Estimates, from a fitted model

Columns: ML-estimated phonon thermal conductivity [W/mK]; ML-estimated Debye temperature [K]; ML-estimated Young's modulus E [GPa]; ML-estimated atomic volume [Å³]
Eu₀.₉₆Fe₄Sb₇.₁₆₄As₄.₇₇₆, 2.06 310 140 20.4
AgSe, 0.62 152 30 22.7
Sr3Ni8Sn4, 3.00 227 75 19.07
TbCrBi, 3.94 201 80 24.0
CoNi7B8, 12.5 643 310 8.11
P₇Ag₃Ge₀.₀₄Sn₀.₉₆, 1.44 305 90 19.93
CsNaO (P4/nmm, #129), 1.35 200 32 21.6
Ca₂ZnSb₂, 1.38 255 61 28.0